Throughout this document, values are a machine-learned model's estimates of what the named functional would produce, not calculations or measurements. Some random noise has been added.

The estimated r2SCAN segregation energy per atom (most stable interface position minus a position inside the semiconductor) for the S_Si substitutional defect at the ScGe/Si(001) interface (remark: an idealized interface) is -3.9 eV.
Property: relaxed work of adhesion; system: rock salt-type HfC(001) covered first with 8.4 atoms/nm² of B and then with Ag(001) (remark: this method has passed no lab check, and failed one on pairs that react); estimated r2SCAN+rVV10 value: about 2.50 J/m².
For the dopant-decorated vacancy Mg4V in silicon after capturing Ni at an interstitial site, estimated HSE06 gives the trap binding energy (last interstitial only, all species neutral, positive if trapped) as 1.8 eV.
For a system consisting of the nearest-neighbour configuration of a single Bi atom replacing O and S occupying one O site in anatase TiO2 (remark: all defects neutral), the estimated HSE06 pair binding energy is 0.7 eV.
For the interstitial-to-cluster binding energy of one Pd atom in an interstitial position attached to the dopant-decorated vacancy Te4V in germanium (remark: all defects neutral), estimated HSE06 yields 1.0 eV.
The estimated r2SCAN number for the segregation energy per dopant atom of the S interstitial at the junction of ErBi and Si(110) (remark: an idealized interface) is -3.7 eV.
Note on the defect in Ge made by adding a single F interstitial to a single NV defect (remark: all defects neutral): interstitial-to-cluster binding energy with estimated HSE06 is about 1.8 eV.
Based on estimated HSE06, the binding energy (energy released when two neutral defects form a neutral pair) for the Zn monovacancy immediately neighbouring Au substituting for Zn in ZnSe (F-43m) is estimated at -0.2 eV.
We report the estimated r2SCAN relaxed work of separation (impurity left on the energetically preferred surface) for In2O3(110) (bixbyite structure) coated with Bi(0001), with Si at 11.7 atoms per nm² at the boundary (remark: not checked against measurements) as about 0.4 J/m².
The estimated r2SCAN result for the impurity-modified work of separation of the Bi(0001)/TaN-ended TaN(10-11) (tungsten carbide structure) junction incorporating 6.9e14 O atoms per square centimetre (remark: not checked against measurements) is about 0.0 J/m².
We consider one Br atom in place of a host O atom directly beside the Ba-on-In substitution in bixbyite In2O3, for which the estimated HSE06 pair binding energy (energy of the isolated neutral defects minus that of the neutral pair) is 2.4 eV.
